# Neural-network predictions for known or invented materials (not calculations)

| Compound | Theory | Remark | DC dielectric constant |
|---|---|---|---|
| a-Nb38S58Te4 | ML-r2SCAN | a learned potential made the glass | 18.1 |
| amorphous C40Si53H7 at 2.418 g/cm³ | ML-r2SCAN | a learned potential made the glass | 12.5 |
| amorphous Si52Al41Nb7 oxynitride with 47% N | ML-r2SCAN | a learned potential made the glass | 8.8 |
| a-Si0.72Mg0.28OxNy (N/(N+O) = 0.27) | ML-r2SCAN | a learned potential made the glass | 7.00 |
| amorphous P77Al12Cr11 oxide | ML-r2SCAN | a learned potential made the glass | 5.51 |
| a-Si0.49B0.43Li0.08O1.665 | ML-r2SCAN | a learned potential made the glass | 4.00 |
| a-As31Ge12Sb16Se41 | ML-r2SCAN | a learned potential made the glass | 15.8 |
| SnO2-ZnO-In2O3-MgO glass (molar ratio 39.3:28.1:12.4:20.2) | ML-r2SCAN | a learned potential made the glass | 14.4 |